Machine-learning estimates, not calculations

According to surrogate HSE06, the nearest-neighbour configuration of an interstitial Na atom and substitutional As on the Mo site in 2H-MoS2 (P63/mmc) has a binding energy, neutral complex from neutral partners of 1.78 eV.

According to ML-estimated HSE06, the Na_i defect and the Fe interstitial side by side in silicon (remark: shallow levels aren't counted) has a +2/+1 level relative to the VBM of 0.33 eV.

According to ML-predicted HSE06, a complex of Cu at an In site and a Fe_In substitution in zinc-blende InP has a neutral complex dissociation energy of 0.22 eV.

At the ML-estimated HSE06 level, oxygen on the hafnium site beside indium replacing a hafnium atom in monoclinic HfO2 (P21/c) shows a binding energy of the neutral pair of 1.32 eV.

At the ML-estimated HSE06 level, a complex of a scandium atom occupying a gallium site and interstitial potassium in beta-Ga2O3 (C2/m) shows a fixed-charge binding energy (q = +1) of 0.12 eV.

According to ML-predicted HSE06, a complex of a single B atom replacing Hf and an extra H atom between lattice sites at nearest-neighbour separation in HfZrO4 (Pc) (an ordered alloy) (remark: shallow levels aren't counted) has a +2/+1 level, VBM-referenced of 0.73 eV.

At the ML-estimated HSE06 level, the C_O substitutional defect next to C at a site normally held by O in wurtzite ZnO (P63mc) shows a binding energy of the pair in charge state 0 of 1.61 eV.

According to ML-predicted HSE06, a nearest-neighbor pair of interstitial Ni and a missing Si atom in 4H-SiC has an association energy for v_Si(-3) + Ni_i(0) → v_Si–Ni_i(-3) of 2.78 eV.

At the estimated r2SCAN level, Y_int carrying total charge +1 in SiGe, ordered as zinc blende (the real alloy is random) shows a migration energy of 1.65 eV.

At the surrogate HSE06 level, a nearest-neighbor pair of tantalum in place of one aluminum atom and manganese on the aluminum site in 2H-AlN (remark: shallow levels aren't counted) shows a +2/+1 charge-state transition energy above the VBM of 1.19 eV.

According to surrogate HSE06, a nearest-neighbor pair of an iron interstitial and phosphorus at an yttrium site in cubic Y2O3 (Ia-3) has a binding energy of the complex formed via P_Y(-4) + Fe_i(0) → P_Y–Fe_i(-4) of 1.72 eV.

According to ML-estimated r2SCAN, Si substituting N and migrating via a N vacancy in TiN (rock-salt) has a migration energy of 4.03 eV.